| Compound | Functional | Remark | Young's modulus [GPa] |
|---|---|---|---|
| Zr₄₉Fe₄₁Pd₁₀ amorphous alloy | ML-r²SCAN | a learned potential made the glass; the modulus is about 15% above a fully relaxed glass's | 81 |
| a-Zn₀.₆₉Ba₀.₃₁O₀.₁₂N₀.₅₉ | ML-r2SCAN+rVV10 | a learned potential made the glass | 54 |
| amorphous B₂O₃-doped Y₂O₃ (21 mol% B₂O₃) | ML-r2SCAN+rVV10 | a learned potential made the glass | 107 |
| a-HfO₂-La₂O₃-Ta₂O₅ (molar ratio 65.8:30.2:4) | ML-r2SCAN+rVV10 | a learned potential made the glass | 106 |
| a-Si₀.₃₁C₀.₃₇H₀.₃₂ (1.849 g/cc) | ML-r2SCAN+rVV10 | a learned potential made the glass | 101 |
| a-Ti₅₉C₄₁ (2.266 g/cc) | ML-r2SCAN+rVV10 | a learned potential made the glass | 204 |
| amorphous Co83B13C4 | ML-r²SCAN | a learned potential made the glass; the modulus is about 15% above a fully relaxed glass's | 168 |
| amorphous Ga69Cu19Hf12 oxide | ML-r2SCAN+rVV10 | a learned potential made the glass | 113 |